Note: every value here is a machine-learned estimate of the named method's result; none was calculated or measured. Some random noise has been added.

The ML-r2SCAN meta-GGA dopant segregation energy (best interface site relative to the semiconductor interior, negative if the interface is preferred) for the Al_Si substitutional defect at the interface between alpha-FeSi₂ and SiGe(001) (remark: an idealized interface) is -0.8 eV.
System: ZrMo₂ on Si(110) with the Al_Si substitutional defect at the interface (remark: an idealized interface); functional: ML-r2SCAN meta-GGA; bulk-to-interface segregation energy: -1.2 eV.
Density functional theory with ML-r2SCAN meta-GGA puts the dopant segregation energy (positive if the dopant prefers the semiconductor interior to every interface site) for a single gold interstitial at the boundary between Ge(111) and a film of Ni₃Si (remark: an idealized interface) at -2.8 eV.
For a single arsenic atom replacing Ge at the Ge(001) face beneath a layer of Tm₀.₉Zn₀.₁O₁.₄₅ (remark: an idealized interface; a learned potential made the glass), the ML-r2SCAN meta-GGA segregation energy per atom (most stable interface position minus a position inside the semiconductor) is -0.52 eV.
